Machine-learning estimates, not calculations

R-3c RhF3(01-12) on P-3m1 Cs2PtC2(11-20)
functional: ML-predicted r²SCAN+rVV10
work of separation: 1.4 J/m²

rhombohedral Sb(0001) covered by tetragonal Zr5Te4(100)
functional: ML-predicted r²SCAN+rVV10
work of separation: 0.38 J/m²

hexagonal Re(0001) covered by TiAl3-type NbGa3(001)
functional: ML-predicted r²SCAN+rVV10
work of separation: 4.08 J/m²

cubic antiperovskite Sr3BiN(100) covered by AlB2-type ThNi2(10-11)
functional: ML-predicted r²SCAN+rVV10
remark: this method failed a lab check: work of separation
work of separation: 1.41 J/m²

orthorhombic AlInN2(100) [wurtzite (11-20)] covered by cubic LuMg(110)
functional: ML-predicted r²SCAN+rVV10
remark: this method failed a lab check: work of separation
work of separation: 2.82 J/m²

columbite-type CaNb2O6(010) covered by cubic NaF(100)
functional: ML-predicted r²SCAN+rVV10
work of separation: 0.46 J/m²

trigonal Ta2C(10-10) covered by face-centered cubic Th(110)
functional: ML-predicted r²SCAN+rVV10
work of separation: 4.79 J/m²

hexagonal ScB2(11-20) covered by TiSi2(001) (Cmcm)
functional: ML-predicted r²SCAN+rVV10
work of separation: 3.21 J/m²

I4/mmm Y2BiO2(101) on Fm-3m LiCl(100)
functional: ML-predicted r²SCAN+rVV10
remark: this method failed a lab check: work of separation
work of separation: 0.73 J/m²

P63/mmc ScTe(10-10) on P63/mmc Be(0001)
functional: ML-predicted r²SCAN+rVV10
work of separation: 0.88 J/m²

I4/mmm Y2BiO2(001) on Fm-3m Co2FeAl(110)
functional: ML-predicted r²SCAN+rVV10
work of separation: 2.89 J/m²

Pbca PdSe2(001) on Pmmm KAuO2(010)
functional: ML-predicted r²SCAN+rVV10
work of separation: 0.34 J/m²

TiSi2(021) (Cmcm) covered by C11b TaNi2(001)
functional: ML-predicted r²SCAN+rVV10
work of separation: 4.16 J/m²

loellingite FeAs2(001) covered by cuprite Cu2O(111)
functional: ML-predicted r²SCAN+rVV10
work of separation: 1.8 J/m²

monoclinic MgV2O6(001) covered by hexagonal AlN(10-10)
functional: ML-predicted r²SCAN+rVV10
work of separation: 1.65 J/m²

rhombohedral Ni3Se2(10-11) covered by tetragonal FePt(100)
functional: ML-predicted r²SCAN+rVV10
work of separation: 2.19 J/m²

orthorhombic SrZnO2(001) covered by face-centered cubic Ac(111)
functional: ML-predicted r²SCAN+rVV10
remark: this method failed a lab check: work of separation
work of separation: 1.48 J/m²

Pm-3m SmRh(110) on P6/mmm SrPd5(0001)
functional: ML-predicted r²SCAN+rVV10
work of separation: 3.58 J/m²

cubic FeNi3(100) covered by orthorhombic Ag3Sn(001)
functional: ML-predicted r²SCAN+rVV10
work of separation: 2.92 J/m²

interface between Pd(111) and OsB2(210)
functional: ML-predicted r²SCAN+rVV10
remark: this method has passed no lab check, and failed one on pairs that react
work of separation: 3.7 J/m²

B3 AlSb(111)A covered by hexagonal MgB2(10-11)
functional: ML-predicted r²SCAN+rVV10
remark: this method failed a lab check: work of separation
work of separation: 1.32 J/m²

zinc-blende BN(110) covered by bcc Cs(110)
functional: ML-predicted r²SCAN+rVV10
remark: this method failed a lab check: work of separation
work of separation: 0.84 J/m²

R-3m HgIn(10-14) on Fd-3m LaRh2(111)
functional: ML-predicted r²SCAN+rVV10
work of separation: 2.45 J/m²

γ-Ni(100) covered by L12 VRh3(110)
functional: ML-predicted r²SCAN+rVV10
work of separation: 4.46 J/m²

D03 LaMg3(100) covered by fcc Cu(100)
functional: ML-predicted r²SCAN+rVV10
work of separation: 2.24 J/m²

tetragonal Zr3Te(101) covered by orthorhombic PtGe2(110)
functional: ML-predicted r²SCAN+rVV10
work of separation: 2.61 J/m²

MAX-phase Zr2InN(10-10) covered by body-centered cubic W(110)
functional: ML-predicted r²SCAN+rVV10
work of separation: 2.38 J/m²

tetragonal Mo5Si3(100) covered by cubic Ni3Ge(100)
functional: ML-predicted r²SCAN+rVV10
work of separation: 5.35 J/m²

rhombohedral CdCN2(11-20) covered by cubic Si(100)
functional: ML-predicted r²SCAN+rVV10
work of separation: 1.63 J/m²

cubic Rb2TeCl6(110) covered by cubic V3Sb(100)
functional: ML-predicted r²SCAN+rVV10
remark: this method failed a lab check: work of separation
work of separation: 1.3 J/m²

W5Si3-type V5Si3(101) covered by B2 TmTl(111)
functional: ML-predicted r²SCAN+rVV10
work of separation: 2.85 J/m²

trigonal AgScSe2(0001) covered by tetragonal LaCuOSe(101)
functional: ML-predicted r²SCAN+rVV10
work of separation: 1.34 J/m²